None of the values below was calculated or measured; each is a machine-learned estimate of what the named method would yield. Some random noise has been added.

When the Al/Si(110) heterointerface hosting one Co atom in an interstitial position (remark: an idealized interface) is treated with ML-r2SCAN, the interface segregation energy is -2.34 eV.
Property: segregation energy (energy change on moving the dopant from inside the semiconductor to its most stable interface site); system: an interstitial N atom at the interface that Ge(001) forms with RhGe (remark: an idealized interface); ML-r2SCAN value: -2.1 eV.
Note that the ML-r2SCAN+rVV10 relaxed work of separation (cost per unit area of detaching the film, with the impurity on the more favourable face) for the Nb(110)/ZrO2(100) (polar orthorhombic hafnia structure) stack with 13.0 atoms of O per square nanometre between the layers (remark: this method failed a lab check: a work of adhesion's change between two substrates) is 1.6 J/m2.
The association energy (energy released on pairing, with all species neutral) that ML-HSE06 assigns to interstitial Cl and an extra Pd atom between lattice sites in adjacent positions in the wurtzite BeO lattice is about 5.5 eV.
ML-HSE06 binding energy (separated minus paired, all defects neutral) for the nearest-neighbour pair of the Y_Ge substitutional defect and substitutional Ru on the Si site in SiGe, ordered as zinc blende (the real alloy is random): 2.2 eV.
The ML-r2SCAN prediction for the segregation energy (negative when the best interface site is more stable than a site inside the semiconductor) of an interface between Hf4CuSi4 and Si(001) containing N at a site normally held by Si (remark: an idealized interface) is -2.9 eV.
